Machine-learning estimates, not calculations

ML-DFT-HSE06 run on cubic diamond (C), complex of an interstitial sodium atom and a substitutional tellurium dopant finished: binding energy of the complex (isolated defects minus complex) for (Te_C–Na_i)[3+] from Te_C[2+] + Na_i[+] = -1.86 eV